Surrogate-model predictions

estimated r2SCAN+rVV10 run on VRh3(100) [Pm-3m]/osmium(0001) [P63/mmc] interface finished: separation work = 5.82 J m-2
estimated r2SCAN+rVV10 run on Ba2PdF6(100) [Cmce]/CdZnTe2(001) [P-4m2] [zincblende (100)] interface finished: separation work = 0.92 J m-2
estimated r2SCAN+rVV10 run on LuRh2(110) [Fd-3m]/zinc germanium phosphide (110) [I-42d] interface (remark: this method failed a lab check: work of separation) finished: separation work = 3.06 J m-2
estimated r2SCAN+rVV10 run on pentamolybdenum trisilicide (110) [I4/mcm]/MgCu2(110) [Fd-3m] interface finished: separation work = 3.49 J m-2
estimated r2SCAN+rVV10 run on ditungsten carbide (101) [Pbcn]/cobalt distannide (100) [I4/mcm] interface finished: separation work = 2.9 J m-2
estimated r2SCAN+rVV10 run on niobium(110) [Im-3m]/zinc gallate (100) [Fd-3m] interface (remark: this method failed a lab check: work of separation) finished: separation work = 3.52 J m-2
estimated r2SCAN+rVV10 run on lanthanum(100) [Fm-3m]/gallium nitride (10-10) [P63mc] interface (remark: this method failed a lab check: work of separation) finished: separation work = 2.53 J m-2
estimated r2SCAN+rVV10 run on NdPt2(110) [Fd-3m]/Co2FeSi(110) [Fm-3m] interface finished: separation work = 3.3 J m-2
estimated r2SCAN+rVV10 run on vanadium(100) [Im-3m]/tungsten carbide (11-20) [P-6m2] interface finished: separation work = 5.51 J m-2
estimated r2SCAN+rVV10 run on gallium oxide (01-12) [R-3c]/ZnPtF6(01-12) [R-3] interface finished: separation work = 0.78 J m-2
estimated r2SCAN+rVV10 run on dinickel boride (110) [I4/mcm]/zirconia(100) [P42/nmc] interface (remark: this method failed a lab check: work of separation) finished: separation work = 1.98 J m-2
estimated r2SCAN+rVV10 run on tantalum hemicarbide (01-11) [P-3m1]/erbium(0001) [P63/mmc] interface finished: separation work = 3.21 J m-2
estimated r2SCAN+rVV10 run on germanium(110) [Fd-3m]/dysprosium oxytelluride (103) [I4/mmm] interface finished: separation work = 0.99 J m-2
estimated r2SCAN+rVV10 run on Pm-3m Pd3Sn(110) on R3m NiS(02-21) finished: separation work = 2.22 J m-2
estimated r2SCAN+rVV10 run on Cu3Al(001) [Pmmn]/copper monotelluride (001) [Pmmn] interface finished: separation work = 0.78 J m-2
estimated r2SCAN+rVV10 run on B-terminated magnesium diboride (0001) covered by copper(111) (remark: this method has passed no lab check, and failed one on pairs that react) finished: ideal work of separation (W_sep) = 4.03 J m-2
estimated r2SCAN+rVV10 run on I4/m Hf5Te4(110) on Pm-3m ZrRu(110) finished: separation work = 1.96 J m-2
estimated r2SCAN+rVV10 run on R-3c Al2O3(01-12) on I41/a BaAu2O4(110) finished: separation work = 1.35 J m-2
estimated r2SCAN+rVV10 run on TiAlN2(001) [P4/mmm] [rock salt (100)]/scandium monotelluride (10-11) [P63/mmc] interface finished: separation work = 1.41 J m-2
estimated r2SCAN+rVV10 run on dimolybdenum boride (001) [I4/mcm]/tungsten diselenide (0001) [P63/mmc] interface (remark: this method failed a lab check: work of separation) finished: separation work = 1.49 J m-2
estimated r2SCAN+rVV10 run on titanium carbide (100) [Fm-3m]/diiridium phosphide (110) [Fm-3m] interface finished: separation work = 2.79 J m-2
estimated r2SCAN+rVV10 run on Pt3Te4(0001) [R-3m]/scandium trialuminide (100) [Pm-3m] interface finished: separation work = 1.19 J m-2
estimated r2SCAN+rVV10 run on Sn(100) on CeO2(110) (fluorite structure) (remark: this method failed a lab check: a work of adhesion's change between two substrates) finished: ideal work of separation (W_sep) = 1.03 J m-2
estimated r2SCAN+rVV10 run on tantalum nitride (10-10) [P-6m2]/holmium(10-10) [P63/mmc] interface finished: separation work = 3.27 J m-2